{"formula": "Mg5NbAl3Ga2Si2O19", "sg": "P21", "case": "at 300 K", "xc": "ML-r2SCAN meta-GGA", "isotopically pure lattice thermal conductivity [W m⁻¹ K⁻¹]": 5.2}
{"formula": "Y2Sc4WN8", "sg": "C2/m", "case": "at 300 K", "xc": "ML-r2SCAN meta-GGA", "isotopically pure lattice thermal conductivity [W m⁻¹ K⁻¹]": 6.8}
{"formula": "K3AgPb2O6", "sg": "P21", "case": "300 K", "xc": "ML-r2SCAN meta-GGA", "isotopically pure lattice thermal conductivity [W m⁻¹ K⁻¹]": 1.11}
{"formula": "Na2O3", "sg": "R-3c", "case": "at 300 K", "xc": "ML-r2SCAN meta-GGA", "isotopically pure lattice thermal conductivity [W m⁻¹ K⁻¹]": 4.2}
{"formula": "AgGaTeS", "sg": "P-1", "case": "300 K", "xc": "ML-r2SCAN meta-GGA", "isotopically pure lattice thermal conductivity [W m⁻¹ K⁻¹]": 0.75}
{"formula": "KLi3ScIn3Ge4Se16", "sg": "P21", "xc": "ML-r2SCAN meta-GGA", "isotopically pure average lattice thermal conductivity at 300 K (r2SCAN, BTE) [W m⁻¹ K⁻¹]": 0.52}
{"formula": "ZrV8TeS8", "sg": "P3m1", "xc": "ML-r2SCAN+rVV10", "isotopically pure average lattice thermal conductivity at 300 K (r2SCAN, BTE) [W m⁻¹ K⁻¹]": 5.9}
{"formula": "Rb3OBr", "sg": "Pm-3m", "case": "at 300 K", "xc": "ML-r2SCAN+rVV10", "isotopically pure lattice thermal conductivity [W m⁻¹ K⁻¹]": 0.77}
{"formula": "BaBeSnTe4Se6", "sg": "Cm", "case": "at 300 K", "xc": "ML-r2SCAN+rVV10", "isotopically pure lattice thermal conductivity [W m⁻¹ K⁻¹]": 0.48}
{"formula": "CuZnCaSiSe4", "sg": "I-4", "xc": "ML-r2SCAN+rVV10", "isotopically pure average lattice thermal conductivity at 300 K (r2SCAN, BTE) [W m⁻¹ K⁻¹]": 0.86}
{"formula": "RuIn3", "sg": "P42/mnm", "case": "300 K", "xc": "ML-r2SCAN meta-GGA", "isotopically pure lattice thermal conductivity [W m⁻¹ K⁻¹]": 4.1}
{"formula": "LiCaAs", "sg": "P4/nmm", "xc": "ML-r2SCAN+rVV10", "isotopically pure average lattice thermal conductivity at 300 K (r2SCAN, BTE) [W m⁻¹ K⁻¹]": 6.0}
{"formula": "C16H20Br4CdN6O8", "sg": "P-1", "case": "at 300 K", "xc": "ML-r2SCAN meta-GGA", "isotopically pure lattice thermal conductivity [W m⁻¹ K⁻¹]": 1.06}
{"formula": "NbBr4", "sg": "Cmc21", "xc": "ML-r2SCAN+rVV10", "isotopically pure average lattice thermal conductivity at 300 K (r2SCAN, BTE) [W m⁻¹ K⁻¹]": 1.47}
{"formula": "Cr2S3", "sg": "R-3c", "case": "300 K", "xc": "ML-r2SCAN+U", "isotopically pure lattice thermal conductivity [W m⁻¹ K⁻¹]": 22.0}
{"formula": "MgCeF6", "sg": "R-3", "case": "at 300 K", "xc": "ML-r2SCAN+U", "isotopically pure lattice thermal conductivity [W m⁻¹ K⁻¹]": 2.86}